crystal & space group & theory & Debye velocity [km s⁻¹] \\
\hline
Sc4Bi2Sb & I-42d & ML-r2SCAN+rVV10 & 2.58 \\
cubic cadmium thioindate & - & ML-r²SCAN & 2.56 \\